Estimates, from a fitted model

# ML-estimated static dielectric constant; ML-estimated bulk modulus [GPa]; ML-estimated Debye temperature θ_D [K]; ML-estimated band gap [eV]
BeAs2Sn = 12.9 70 347 1.20
LiAlTe2O6 = 11.7 55 356 4.47
ScI3 = 7.4 13.9 134 2.76
InBr2 = 9.8 12.7 113 3.30
Sr4YB3O10 = 10.5 79 428 6.01
RbMn3SiCl3O4 = 7.3 35.7 280 4.81
TbVS4 = 12.2 61 273 1.49
Yb0.16Al0.84N = 12.5 183 702 3.33